Compound	Functional	Interfacial dipole shift [eV]
I4/mmm NbGa3(101) on F-43m GaAs(110)	ML-r²SCAN+rVV10	0.0
orthorhombic Cs2P3 (001) covered by cubic Au (111)	ML-r²SCAN+rVV10	3.8
rhombohedral AlF3 (01-12) covered by cubic GaSb (110)	ML-r²SCAN+rVV10	-1.2
cubic KF (100) covered by cubic Pt (110)	ML-r²SCAN+rVV10	2.6
R-3m SnSb2Te4(0001) on Fd-3m Si(100)	ML-r²SCAN+rVV10	-0.1
Fd-3m C(110) on I-42d CuInS2(101)	ML-r²SCAN+rVV10	0.1
tetragonal CuGaSe2 (101) covered by monoclinic LiTa3O8 (110)	ML-r²SCAN+rVV10	0.2
cubic GaSb (110) covered by cubic ThSe (100)	ML-r²SCAN+rVV10	-1.9